Learned estimates of DFT results for possibly hypothetical materials (not first-principles results)

ML-RPBE gives the (10$\bar{1}$0) facet of BTO in P6$_3$/mmc an energy of adsorption of CO (GGA-RPBE) of -0.3 eV. ML-r2SCAN predicts that PdInGa in F$\bar{4}$3m has a room-temperature resistivity of 9 uOhm cm.